ML estimates for known or invented materials.

We ran an ML model of a dielectric-dependent hybrid+SOC on K0.5Na0.5SbO3/Ba0.5Sr0.5TiO3 on AgNbO3(001) (remark: this method failed a lab check) and found that its conduction-band offset (Ba₀.₅Sr₀.₅TiO₃ minus K₀.₅Na₀.₅SbO₃) is 1.93 eV.
When Ba0.5Sr0.5HfO3/SrSnO3 on KTaO3(001) is calculated with an ML model of a dielectric-dependent hybrid+SOC (remark: this method failed a lab check), the conduction-band offset (SrSnO₃ minus Ba₀.₅Sr₀.₅HfO₃) is -1.73 eV.
When the PbTiO₃/LaScO₃ heterojunction on SrTi₀.₇₅Ge₀.₂₅O₃(001) is calculated with an ML model of a dielectric-dependent hybrid+SOC (remark: this method failed a lab check), the conduction-band offset (LaScO₃ minus PbTiO₃) is 2.79 eV.
When the PbHfO₃/KNbO₃ heterojunction on SrTiO₃(001) is calculated with an ML model of a dielectric-dependent hybrid+SOC (remark: this method failed a lab check), the conduction-band offset (KNbO₃ minus PbHfO₃) is -1.00 eV.
We ran an ML model of a dielectric-dependent hybrid+SOC on the NaTaO₃/K₀.₅Ag₀.₅Ta₀.₅Nb₀.₅O₃ heterojunction on PbHfO₃(001) (remark: this method failed a lab check) and found that its conduction-band offset (K₀.₅Ag₀.₅Ta₀.₅Nb₀.₅O₃ minus NaTaO₃) is -0.57 eV.
We ran an ML model of a dielectric-dependent hybrid+SOC on LaSc0.25In0.75O3/BaSnO3 on LaSc0.25In0.75O3(001) (remark: this method failed a lab check) and found that its conduction-band offset (BaSnO₃ minus LaSc₀.₂₅In₀.₇₅O₃) is -2.93 eV.
We ran an ML model of a dielectric-dependent hybrid+SOC on β-Al0.75Ga1.25O3/β-Al1.5Ga0.5O3 on β-Ga2O3(−201) (remark: this method failed a lab check) and found that its conduction-band offset (β-Al₁.₅Ga₀.₅O₃ minus β-Al₀.₇₅Ga₁.₂₅O₃) is 0.63 eV.
We ran an ML model of a dielectric-dependent hybrid+SOC on the β-AlInₓGa₁₋ₓO₃ (x = 0.5)/β-(AlₓGa₁₋ₓ)₂O₃ (x = 0.25) heterojunction on β-Al₁.₅Ga₀.₅O₃(2̄01) (remark: this method failed a lab check) and found that its conduction-band offset (β-Al₀.₅Ga₁.₅O₃ minus β-AlIn₀.₅Ga₀.₅O₃) is 0.24 eV.
When the LaₓBi₁₋ₓInO₃ (x = 0.5)/PbZrO₃ heterojunction on SrZr₀.₅Sn₀.₅O₃(001) is calculated with an ML model of a dielectric-dependent hybrid+SOC (remark: this method failed a lab check), the conduction-band offset (PbZrO₃ minus La₀.₅Bi₀.₅InO₃) is -0.32 eV.
When the KₓNa₁₋ₓTaO₃ (x = 0.5)/Sr₀.₅Ca₀.₅Sn₀.₇₅Ge₀.₂₅O₃ heterojunction on KTa₀.₂₅Sb₀.₇₅O₃(001) is calculated with an ML model of a dielectric-dependent hybrid+SOC (remark: this method failed a lab check), the conduction-band offset (Sr₀.₅Ca₀.₅Sn₀.₇₅Ge₀.₂₅O₃ minus K₀.₅Na₀.₅TaO₃) is 0.16 eV.
When the Sr₀.₅Pb₀.₅Zr₀.₂₅Ti₀.₇₅O₃/KNbO₃ heterojunction on KTa₀.₅Sb₀.₅O₃(001) is calculated with an ML model of a dielectric-dependent hybrid+SOC (remark: this method failed a lab check), the conduction-band offset (KNbO₃ minus Sr₀.₅Pb₀.₅Zr₀.₂₅Ti₀.₇₅O₃) is -0.63 eV.
When the SrₓPb₁₋ₓHfO₃ (x = 0.5)/SrZrₓHf₁₋ₓO₃ (x = 0.75) heterojunction on LaScO₃(001) is calculated with an ML model of a dielectric-dependent hybrid+SOC (remark: this method failed a lab check), the conduction-band offset (SrZr₀.₇₅Hf₀.₂₅O₃ minus Sr₀.₅Pb₀.₅HfO₃) is 0.57 eV.